Rb3LiBr4 (R-3c) by ML-r2SCAN+rVV10 => hole mass 5 m_e
glassy GeTaOx (Ge:Ta = 95:5) by ML-r2SCAN+rVV10 (remark: a learned potential made the glass) => formation energy -1.8 eV/atom
Zn(0001) on Ti-terminated tetragonal perovskite-structured PbTiO3(100) by ML-r2SCAN+rVV10 with HSE06 band edges => electron barrier 0.8 eV
glassy WYOx (W:Y = 84:16) by ML-r2SCAN+rVV10 (remark: a learned potential made the glass) => Young's modulus 39 GPa
Al0.375Ga0.625N/Mg0.1875Zn0.8125O on ZnO(0001) by ML-HSE06 + SOC (remark: this method failed a lab check) => electron barrier from the first layer into the second -0.5 eV
PrRh3W (Pm-3m), (211) surface by ML-r²SCAN => surface energy 1.7 J/m2
Fe2Co2Ir7Pd (Cmc2_1), (0 1 0) slab by ML-r²SCAN => surface energy 2.1 J/m2
AlNb2 (P-3m1), (21-30) slab by ML-r2SCAN+rVV10 => work function 4.3 eV
Pt4Te (P-42_1c) by ML-r²SCAN => phonon-limited resistivity at 300 K 56 μΩ cm
RbAgHfTe2S (P21/m) by ML-r²SCAN => energy of formation -1.1 eV/atom
ZnSi2AsO6 (P1) by ML-r2SCAN+U (remark: without LO-TO splitting) => top optical phonon 1080 cm-1
CdSe/In0.25Al0.75Sb on InP(001) by ML-HSE06 + SOC (remark: this method failed a lab check) => electron barrier from the first layer into the second 1.0 eV
C14H34N12O12S4 (P-1) by ML-r2SCAN+rVV10 => mean electron mass 10 m_e
Sn5VO3 (P21), (001) surface by ML-r2SCAN+U => surface energy 0.4 J/m2
BL TaCoTe4 by ML-r2SCAN+rVV10 (remark: this method failed a lab check) => work of separation 0.36 J/m²
GaAs1−xPx (x = 0.6875)/AlxGa1−xP (x = 0.625) heterojunction on AlAs0.625P0.375(001) by ML-HSE06 + SOC (remark: this method failed a lab check) => hole barrier from the first layer into the second 0.5 eV
BaAg2SnSe4 (I222) by ML-r2SCAN and r2SCAN+rVV10 => static permittivity 13
tungsten (Im-3m), isolated Cr impurity by ML-r²SCAN => heat of solution from its element 0.4 eV
C4H6Cl2N2OGe (P-1) by ML-r2SCAN+rVV10 => mean electron mass 4 m_e
Ca2YSe3 (Immm) by ML-r2SCAN+rVV10 => plasma frequency 3.8 eV
rhombohedral NaHoS2(10-14)/rhombohedral Bi2Te2Se(0001) heterojunction by ML-r2SCAN+rVV10 with HSE06 band edges (remark: 4f levels left out) => valence offset (film less substrate) -0.4 eV
SrPt2Ga2 (I4/mmm) by ML-r2SCAN+rVV10 => bulk modulus 106 GPa
glassy InTe (atomic ratio In:Te = 50:50) by ML-r2SCAN+rVV10 (remark: a learned potential made the glass) => Young's modulus 31 GPa
glassy SiAlCaOx (Si:Al:Ca = 56:31:13) by ML-r²SCAN (remark: a learned potential made the glass) => estimated gap with tail states 4.5 eV
Rb3VTeS3 (Pnma) by ML-r2SCAN+rVV10 => shear modulus 8 GPa
Cu (Fm-3m), dilute Sn solute by ML-r²SCAN => heat of solution from its element 0.5 eV
SrHf4Ni3O12 (Pnma), Sr_Hf + Hf_Sr antisite pair, charge: 0 by ML-r²SCAN => energy to exchange two nearby atoms 2.8 eV
YInS2 (R-3m) by ML-G0W0 with spin-orbit coupling => estimated band gap 2.0 eV
LaCo5Sb2 (R-3m), (0001) slab by ML-r²SCAN => surface energy 1.0 J/m2
CoSi2(111)–ML phosphorene interface by ML-r2SCAN+rVV10 with HSE06 band edges (remark: this method failed a lab check) => electron barrier 0.6 eV
Nb(110) on molybdite-structured MoO3(100) by ML-r2SCAN+rVV10 (remark: this method failed a lab check) => work of separation 3.8 J/m²
SrGeP2 (C2/c) by ML-r²SCAN => shear modulus 27 GPa